Surrogate-model predictions

| Crystal | Case | Method | Remark | Result |
|---|---|---|---|---|
| 4H-SiC | one C atom in an interstitial position next to Lu occupying one C site | ML-HSE06 | - | reaction energy gain for Lu_C(+2) + C_i(+2) → Lu_C–C_i(+4) 1.23 eV |
| monoclinic HfO2 | 1NN complex of a single N interstitial with a single Al atom replacing Hf | ML-HSE06 | shallow levels aren't counted | CBM-referenced depth of ε(+2/+1) 3.97 eV |
| θ-Al2O3 | interstitial H atom and Li occupying one Al site on neighbouring sites | ML-predicted HSE06 | shallow levels aren't counted | transition level above valence band (+1/0) 0.57 eV |
| low quartz (SiO2) | Fe_Si-C_i complex | ML-HSE06 | shallow levels aren't counted | transition level above valence band (-2/-3) 6.66 eV |